Estimates for ideal, clean interfaces

tetragonal Pd4Se(100) grown on hexagonal Hf(0001)
functional: ML-predicted r2SCAN+rVV10
work of separation per unit area: 5 J m-2

I41/amd WB(112) on F-43m ZrCoBi(100)
functional: ML-predicted r2SCAN+rVV10
remark: this method failed a lab check: work of separation
work of separation per unit area: 3.4 J m-2

trigonal Ta2C(0001) grown on rhombohedral SrCN2(11-20)
functional: ML-predicted r2SCAN+rVV10
remark: this method failed a lab check: work of separation
work of separation per unit area: 1.2 J m-2